Estimated by a model fitted to DFT

[estimated r2SCAN+rVV10] BaNbO₃(100) deposited on Ba₃In₂O₆(001) (remark: this method failed a lab check: work of separation): work of separation = 3.12 J/m²
[estimated r2SCAN+rVV10] Sb(0001) deposited on Nd₂O₃(0001) (remark: this method failed a lab check: work of separation): work of separation = 0.34 J/m²
[estimated r2SCAN+rVV10] CoGa(110) deposited on TaSe₃(001): work of separation = 1.14 J/m²
[estimated r2SCAN+rVV10] CoGe₂(110) deposited on PdCu₃(100): work of separation = 3 J/m²
[estimated r2SCAN+rVV10] Bi₃Se₄(0001) deposited on TaB(001): work of separation = 2.24 J/m²
[estimated r2SCAN+rVV10] Hf(0001) deposited on AlN(0001)A (remark: this method failed a lab check: work of separation): work of separation = 3.62 J/m²
[estimated r2SCAN+rVV10] I4/mmm TiAl3(112) on Fm-3m LiBr(110) (remark: this method failed a lab check: work of separation): work of separation = 0.44 J/m²
[estimated r2SCAN+rVV10] Ta(111) deposited on NbP(001): work of separation = 4.72 J/m²